Estimated by a model fitted to DFT

| crystal | symmetry | case | functional | result |
|---|---|---|---|---|
| 4H-silicon carbide | P6<sub>3</sub>mc, #186 | O-W pair (O<sub>Si</sub>–W<sub>C</sub>) | surrogate HSE06 | E<sub>bind</sub> (energy released on pairing) for O<sub>Si</sub> (q = 0) + W<sub>C</sub> (q = +2) ⇌ (O<sub>Si</sub>-W<sub>C</sub>) (q = +2) 2.42 eV |
| diamond cubic Si | Fd-3m | Sb on Si's site next to Zn on Si's site | ML-predicted HSE06 | E<sub>bind</sub> (energy released on pairing) for E<sub>F</sub> at the CBM 1.2 eV |
| hafnia | Pca2<sub>1</sub>, #29 | Cd-Ta pair (Cd<sub>Hf</sub>–Ta<sub>Hf</sub>) | ML-HSE06 | E<sub>bind</sub> (energy released on pairing) for neutral defects 4.02 eV |
| alpha-quartz silica | P3<sub>2</sub>21, #154 | C-N pair (C<sub>Si</sub>–N<sub>i</sub>) | surrogate HSE06 | E<sub>bind</sub> (energy released on pairing) for E<sub>F</sub> at midgap 1.27 eV |
| monoclinic zirconium dioxide | P2<sub>1</sub>/c, #14 | Zn-C pair (Zn<sub>Zr</sub>–C<sub>i</sub>) | ML-predicted HSE06 | E<sub>bind</sub> (energy released on pairing) for E<sub>F</sub> at the CBM -0.28 eV |
| alpha-Al2O3 | R-3c | Si on Al's site next to Si on Al's site | ML-estimated HSE06 | E<sub>bind</sub> (energy released on pairing) for E<sub>F</sub> at the CBM 0.21 eV |